Surrogate-model predictions

[ML-estimated r2SCAN+rVV10] D0a Cu3Al(100) covered by CsCl-type TiTc(111): work of separation = 3.52 J/m²
[ML-estimated r2SCAN+rVV10] rhombohedral ZnSnF6(01-12) covered by orthorhombic CaTiO3(100): work of separation = 1.08 J/m²
[ML-estimated r2SCAN+rVV10] P63/mmc C(0001) on P63/m Sr3GaN3(0001) (remark: this method failed a lab check: work of separation): work of separation = 0.48 J/m²
[ML-estimated r2SCAN+rVV10] rhombohedral KLaTe2(0001) covered by α-GaF3(0001): work of separation = 0.71 J/m²
[ML-estimated r2SCAN+rVV10] α-V3S(100) covered by CaF2-type NiSi2(111): work of separation = 2.96 J/m²
[ML-estimated r2SCAN+rVV10] hexagonal Ti(10-10) covered by cubic MgAu(100): work of separation = 3.25 J/m²
[ML-estimated r2SCAN+rVV10] rhombohedral CuFeO2(01-12) covered by tetragonal GeO2(110): work of separation = 2.05 J/m²
[ML-estimated r2SCAN+rVV10] cubic SiGe(110) covered by orthorhombic HfSi(001) (remark: this method failed a lab check: work of separation): work of separation = 2.12 J/m²